Learned estimates of DFT results for known or invented materials:

ML-r²SCAN run on a-SiO2/(Ag,In)Ox/a-HfO2 (Ag:In = 75:25 in the interlayer) (remark: a learned potential made the glass; this method failed a lab check; the HfO2 is largely crystalline) finished: Vth shift = -0.812 V
ML-r²SCAN run on a-SiO2/a-HfO2 interface with Tb–Zr oxide interlayer (cation ratio 50:50, total cation dose 3.6×10¹⁴ cm⁻²) (remark: a learned potential made the glass; this method failed a lab check; the HfO2 is largely crystalline) finished: Vth shift = -0.247 V
ML-r²SCAN run on a-SiO2/(Ga,Sm)Ox/a-HfO2 (Ga:Sm = 75:25 in the interlayer) (remark: a learned potential made the glass; this method failed a lab check; the HfO2 is largely crystalline) finished: Vth shift = -0.084 V
ML-r²SCAN run on a-SiO2/(Gd,Nb)Ox/a-HfO2 (Gd:Nb = 50:50 in the interlayer) (remark: a learned potential made the glass; this method failed a lab check; the HfO2 is largely crystalline) finished: Vth shift = -0.208 V